Approximate values from a learned model (not first-principles results)

* Cs2RbMnNd6 in I4/mmm: ML-DFT-r2SCAN E_f 0.14 eV atom⁻¹
* CeMgSn2 in I-42m: ML-DFT-r2SCAN E_f -0.56 eV atom⁻¹
* Sr3MgCa in Cmcm: ML-DFT-r2SCAN E_f 0.01 eV atom⁻¹
* Cu2AlPd in Pmmn: ML-DFT-r2SCAN E_f -0.38 eV atom⁻¹
* Ba5Ni2Pt in I-4: ML-DFT-r2SCAN E_f -0.15 eV atom⁻¹
* NpCrS3 in Pnma: ML-DFT-r2SCAN E_f -1.60 eV atom⁻¹
* Bi7AlV24O72 in C2: ML-DFT-r2SCAN E_f -2.33 eV atom⁻¹
* LiCa2Mn2Si5O14(OH) in P-1: ML-r²SCAN+U E_f -2.93 eV atom⁻¹